compound	space group	method	Pugh ratio (K/G)
LaY4Al2GaCu5	C2/m	ML-r²SCAN	2.45
Ti₂Ca₂CSO₃	P6₃, No. 173	ML-r²SCAN	1.80